These calculated values have been blurred a little, so none is exact

Q: What does approximate HSE06 give for an extra, interstitial hydrogen atom paired with a hydrogen atom at an interstitial site in cubic Y2O3 [Ia-3]?
A: The neutral-state association energy is 3.71 eV.

Q: What does approximate HSE06 give for an empty B lattice site with C on the N sublattice as its nearest neighbour in cubic BN (remark: C_N–v_B can rearrange into a lower defect)?
A: The pair binding energy for a Fermi level at mid-gap is 0.79 eV.

Q: What does approximate HSE06 give for the interstitial Sb atom, q = +5 in InGaZnO4 (ordered crystalline) (remark: In r2SCAN a form with the displaced host atom further from the guest, or the host further rearranged, lies up to 0.8 eV below the lowest compact form; The lowest form's or the saddle's largest moves, in the smaller cell and then in HSE06, add up to over 0.8 Å, so HSE06's value is less sure)?
A: The activation energy for migration (along [0 1 0]) is 2.01 eV.

Q: What does approximate HSE06 give for La substituting for Hf in the first coordination shell of Ti occupying one Hf site in Hf0.5Zr0.5O2 in hafnia's polar orthorhombic form, with Hf and Zr in alternate (001) planes (remark: the host may rearrange around La_Hf–Ti_Hf(+2); the host may rearrange around La_Hf(+2); the host may rearrange around Ti_Hf(+2))?
A: The pair binding energy for a Fermi level at the host's own trapped hole's level is 0.14 eV.

Q: What does approximate HSE06 give for a vacancy of Cu next to a vacancy of O in cuprite Cu2O?
A: The binding energy (positive if they attract) (Fermi level at the conduction band's bottom) is -0.5 eV.

Q: What does approximate HSE06 give for a complex of O in place of one P atom and a missing P atom in zinc-blende InP (remark: the host may rearrange around O_P–v_P(0))?
A: The binding energy (positive if they attract) (O_P(+1) + v_P(-1) → O_P–v_P(0)) is 0.92 eV.

Q: What does approximate HSE06 give for Ti at a Hf site next to a vacant Hf site in HfO2 [Pca21] (remark: the host may rearrange around Ti_Hf–v_Hf(-1); Ti_Hf–v_Hf can rearrange into a lower defect)?
A: The -1/-2 ionization level above the VBM is 1.83 eV.

Q: What does approximate HSE06 give for a nearest-neighbor pair of a V_As vacancy and zinc substituting for gallium in zinc-blende GaAs (remark: v_As can rearrange into a lower defect)?
A: The binding energy, neutral complex from neutral partners is 1.76 eV.